Learned estimates of DFT results for known or invented materials (not simulated directly).

When Hf3CO8 (space group #13) is calculated with ML-HSE06 hybrid DFT (remark: without LO-TO splitting), the highest Γ-point phonon frequency is 1423 cm-1.
When ThTb3C2 (space group #166) is calculated with ML-r2SCAN meta-GGA (remark: without LO-TO splitting), the highest Γ-point phonon frequency is 426 cm-1.
When Mg2SeS (space group #26) is calculated with ML-r2SCAN+rVV10 (remark: without LO-TO splitting), the highest Γ-point phonon frequency is 356 cm-1.
We ran ML-r2SCAN meta-GGA on InCuBaF7 (space group #15) (remark: without LO-TO splitting) and found that its highest Γ-point phonon frequency is 533 cm-1.
When Ga4H3ClO7 (space group #2) is calculated with ML-r2SCAN meta-GGA (remark: without LO-TO splitting), the highest Γ-point phonon frequency is 3646 cm-1.
When In12Ru4La (space group #204) is calculated with ML-r2SCAN meta-GGA (remark: without LO-TO splitting), the highest Γ-point phonon frequency is 209 cm-1.
We ran ML-r2SCAN meta-GGA on VGdS3O (space group #14) (remark: without LO-TO splitting) and found that its highest Γ-point phonon frequency is 708 cm-1.
When GaLaSe2 (space group #26) is calculated with ML-r2SCAN+rVV10 (remark: without LO-TO splitting), the highest Γ-point phonon frequency is 245 cm-1.